ZnCd<sub>2</sub>MgSe<sub>4</sub> [I-4], Na dopant on a Cd site / an ML model of the study of a defect (r2SCAN+rVV10, against HSE06's band edges, with one trapped carrier's self-interaction removed) (remark: further charges may be stable) / defect's formation energy in mid-gap, under the growth that favours it 0.6 eV
calcium ethanedioate (CaC<sub>2</sub>O<sub>4</sub>) [Pmna], F dopant on an O site, at the defect's most favorable μ limit / ML-r2SCAN with HSE06 band edges (remark: further charges may be stable) / formation energy with Fermi level in mid gap 2.0 eV
Y<sub>2</sub>LaN<sub>3</sub> [P-1], O dopant on a N site, at the defect's most favorable μ limit / ML-r2SCAN with HSE06 band edges (remark: further charges may be stable) / formation energy with Fermi level in mid gap -1.1 eV
BeZn<sub>2</sub>O<sub>3</sub> [Imm2], Li dopant on a Zn site, at the defect's most favorable μ limit / ML-r2SCAN with HSE06 band edges (remark: further charges may be stable) / formation energy with Fermi level in mid gap 0.3 eV
Cs<sub>3</sub>YP<sub>2</sub>O<sub>8</sub> [P2<sub>1</sub>], Zr dopant on an Y site, at the defect's most favorable μ limit / ML-r2SCAN with HSE06 band edges (remark: further charges may be stable) / formation energy with Fermi level in mid gap -0.6 eV
scandium pyrosilicate (Sc<sub>2</sub>Si<sub>2</sub>O<sub>7</sub>) [Fd-3m], Mg interstitial defect / an ML model of the study of a defect (r2SCAN, against HSE06's band edges) (remark: further charges may be stable) / defect's formation energy in mid-gap, under the growth that favours it 3.4 eV
AlSiSe<sub>3</sub> [P-31m], P dopant on a Se site, at the defect's most favorable μ limit / ML-r2SCAN+rVV10 with HSE06 band edges (remark: further charges may be stable) / formation energy with Fermi level in mid gap 1.3 eV
Ag3NbSe2S2 [Cmm2], As on Se's site, in the growth that favours it most / ML-r2SCAN+rVV10 with HSE06 band edges (remark: further charges may be stable) / formation energy with Fermi level in mid gap 1.3 eV
iron(III) arsenate (FeAsO<sub>4</sub>) [P6<sub>3</sub>/m], O self-interstitial, at the defect's most favorable μ limit / ML-r2SCAN with HSE06 band edges (remark: further charges may be stable) / formation energy with Fermi level in mid gap 2.7 eV
BaLa2ZnO5 [I4/mcm], interstitial Co, in the growth that favours it most / ML-r2SCAN with HSE06 band edges (remark: further charges may be stable) / formation energy with Fermi level in mid gap 2.9 eV
BeCdTe<sub>2</sub> [I-42d], Cd self-interstitial, at the defect's most favorable μ limit / ML-r2SCAN+rVV10 with HSE06 band edges (remark: further charges may be stable) / formation energy with Fermi level in mid gap 2.9 eV
SnZrO<sub>4</sub> [Cmmm], Cu interstitial defect / an ML model of the study of a defect (r2SCAN, against HSE06's band edges, with one trapped carrier's self-interaction removed) (remark: further charges may be stable) / defect's formation energy in mid-gap, under the growth that favours it 1.2 eV
Li2WS4 [I-42m], Cl on S's site, in the growth that favours it most / ML-r2SCAN+rVV10 with HSE06 band edges (remark: further charges may be stable) / formation energy with Fermi level in mid gap 1.3 eV
podlesnoite (BaCa<sub>2</sub>C<sub>2</sub>O<sub>6</sub>F<sub>2</sub>), Na dopant on a Ba site, at the defect's most favorable μ limit / ML-r2SCAN with HSE06 band edges (remark: further charges may be stable) / formation energy with Fermi level in mid gap -0.4 eV
RbBSe3 [P21/c], B vacancy, in the growth that favours it most / ML-r2SCAN+rVV10 with HSE06 band edges (remark: further charges may be stable) / formation energy with Fermi level in mid gap 0.9 eV
Zn<sub>4</sub>O<sub>9</sub>As<sub>2</sub> [P2<sub>1</sub>/c], Cl dopant on an O site, at the defect's most favorable μ limit / ML-r2SCAN with HSE06 band edges (remark: further charges may be stable) / formation energy with Fermi level in mid gap 0.7 eV
Bi<sub>3</sub>GdO<sub>6</sub> [R-3m], Bi antisite on the Gd site, at the defect's most favorable μ limit / ML-r2SCAN with HSE06 band edges (remark: further charges may be stable) / formation energy with Fermi level in mid gap 0.1 eV
SnZrF<sub>6</sub> [P2/c], H interstitial defect, at the defect's most favorable μ limit / ML-r2SCAN+rVV10 with HSE06 band edges (remark: further charges may be stable) / formation energy with Fermi level in mid gap 1.5 eV
boron monophosphide (BP) [P6<sub>3</sub>mc], Si dopant on a P site, at the defect's most favorable μ limit / ML-r2SCAN with HSE06 band edges (remark: further charges may be stable) / formation energy with Fermi level in mid gap 0.6 eV
AuAg<sub>3</sub>SeS [I2<sub>1</sub>3], Sr dopant on an Ag site, at the defect's most favorable μ limit / ML-r2SCAN with HSE06 band edges (remark: further charges may be stable) / formation energy with Fermi level in mid gap 1.0 eV
double perovskite NbAlCa<sub>2</sub>O<sub>6</sub>, Rb interstitial defect / an ML model of the study of a defect (r2SCAN, against HSE06's band edges) (remark: further charges may be stable) / defect's formation energy in mid-gap, under the growth that favours it 7.7 eV
clinobarylite (Be<sub>2</sub>BaSi<sub>2</sub>O<sub>7</sub>), O self-interstitial, at the defect's most favorable μ limit / ML-r2SCAN with HSE06 band edges (remark: further charges may be stable) / formation energy with Fermi level in mid gap 2.7 eV
ZrAl<sub>2</sub>ZnN<sub>4</sub> [Pc], Ni dopant on a Zr site / an ML model of the study of a defect (r2SCAN, against HSE06's band edges) (remark: further charges may be stable) / defect's formation energy in mid-gap, under the growth that favours it 3.5 eV
yttrium orthotantalate (YTaO<sub>4</sub>) [C2/c], Ti dopant on a Ta site, at the defect's most favorable μ limit / ML-r2SCAN with HSE06 band edges (remark: further charges may be stable) / formation energy with Fermi level in mid gap -0.2 eV
MgCd<sub>3</sub>Se<sub>4</sub> [P-43m], vacant Mg site, at the defect's most favorable μ limit / ML-r2SCAN+rVV10 with HSE06 band edges (remark: further charges may be stable) / formation energy with Fermi level in mid gap 1.8 eV
germanium ditelluride (GeTe<sub>2</sub>) [P2<sub>1</sub>/c], Te self-interstitial, at the defect's most favorable μ limit / ML-r2SCAN+rVV10 with HSE06 band edges (remark: further charges may be stable) / formation energy with Fermi level in mid gap 0.9 eV
arsenic(II) sulfide (AsS) [Pbcn], P dopant on a S site, at the defect's most favorable μ limit / ML-r2SCAN+rVV10 with HSE06 band edges (remark: further charges may be stable) / formation energy with Fermi level in mid gap 0.8 eV
Bi<sub>4</sub>SiSe<sub>7</sub> [P-3m1], H interstitial defect / an ML model of the study of a defect (r2SCAN+rVV10, against HSE06's band edges) (remark: further charges may be stable) / defect's formation energy in mid-gap, under the growth that favours it 0.8 eV
BiIn2GaS6 [P21/m], interstitial H, in the growth that favours it most / ML-r2SCAN+rVV10 with HSE06 band edges (remark: further charges may be stable) / formation energy with Fermi level in mid gap 0.9 eV
InGa<sub>3</sub>Sb<sub>4</sub> [I-42m], Ni dopant on a Ga site / an ML model of the study of a defect (r2SCAN, against HSE06's band edges) (remark: further charges may be stable) / defect's formation energy in mid-gap, under the growth that favours it 1.4 eV
Al<sub>2</sub>GaCu<sub>3</sub>Se<sub>6</sub> [C2], Mn dopant on a Cu site, at the defect's most favorable μ limit / ML-r2SCAN with HSE06 band edges (remark: further charges may be stable) / formation energy with Fermi level in mid gap 0.4 eV
MoW<sub>7</sub>Se<sub>16</sub> [P-6m2], Ge dopant on a Se site, at the defect's most favorable μ limit / ML-r2SCAN+rVV10 with HSE06 band edges (remark: further charges may be stable) / formation energy with Fermi level in mid gap 1.8 eV